amorphous Ni61Zr39 oxide was studied in ML-DFT (r2SCAN) (remark: a learned potential made the glass), where its static dielectric constant equals 18.1.
Within ML-DFT (r2SCAN), monoclinic As2Ba4O17SiY4 (#12) is found to have an electronic permittivity of 3.81.
monolayer antimony telluride contacted by nickel (111) was studied in ML-r2SCAN+rVV10 with HSE06 band edges (remark: this method failed a lab check), where its electron barrier equals -0.26 eV.
Within ML-DFT (r2SCAN), K2RbTi6As9O36 (R-3c) is found to have an electronic permittivity of 3.49.